Estimates, from a fitted model

Columns: ML-estimated lattice parameter a [nm]; ML-estimated atomic volume Ω [Å³]; ML-estimated thermal conductivity [W/(m K)]; ML-estimated bulk modulus B [GPa]
B₁₀Ge₄La₃Mn₂₉ [P4/nmm, #129] | 0.755, 12.36, 4.12, 140
Ni₄P₂Se [P4₂/mnm, #136] | 0.756, 12.88, 14.4, 150
C₂IrNb₂ [I4/mmm, #139] | 0.3198, 12.00, 19.7, 290
CoOs₅Sc₂Si₂ [P4/mbm, #127] | 0.817, 14.40, 11.7, 260
AuGe₄Tb₂Zn₆ [R3̄m, #166] | 0.5703, 18.35, 15.5, 90
Mg₀.₉₆Co₀.₀₄O [P6₃mc, #186] | 0.3869, 9.43, 14.9, 170
Sr2Co2P2TeO2 [I4/mmm] | 0.4075, 17.73, 4.62, 74
BGa₃ [P6₃/mmc, #194] | 0.4765, 15.17, 39.2, 80
Ca₂Ge₂O₇Pd [P4̄2₁m, #113] | 0.827, 13.62, 2.60, 90
Zn₀.₁₄Co₀.₈₆S [P6₃mc, #186] | 0.636, 16.19, 3.88, 90
Al0.9V0.1F2.62O0.49H0.49 [R-3c] | 0.726, 10.49, 3.78, 56
ZrS1.46Se0.54 [P-3m1] | 0.3796, 23.3, 6.2, 38
Cs₂KFe₀.₉₈Ce₀.₀₂F₆ [Fm3̄m, #225] | 0.955, 18.61, 1.35, 37
BaCaFSb [P4/nmm, #129] | 0.4711, 28.6, 1.65, 39
Cd0.25In2Hg4.75Se8 [F-43m] | 0.796, 28.0, 0.73, 43
Tm3Co29Si4Sn10 [P4/nmm] | 0.740, 13.99, 5.9, 150
AsCsO₆Te [Fd3̄m, #227] | 1.098, 15.03, 3.13, 100
Pr₀.₅Gd₀.₅ [P6₃/mmc, #194] | 0.3722, 33.6, 7.9, 33
LiNdO₂ [I4₁/amd, #141] | 0.4948, 13.33, 2.89, 110
Ni₂O₂Tl [I4/mmm, #139] | 0.3680, 14.10, 14.1, 69
BeTe₀.₇S₀.₃ [F4̄3m, #216] | 0.5633, 19.55, 26.5, 77
PPd₃Sm [Pm3̄m, #221] | 0.5301, 16.82, 10.1, 130
Mo₀.₂Nb₀.₂Ta₀.₂Ti₀.₂W₀.₁₈P₀.₀₂Si₂ [P6₂22, #180] | 0.4837, 14.05, 16.9, 190
Cs₂F₃H₃Sn [Fm3̄m, #225] | 0.842, 20.6, 0.77, 14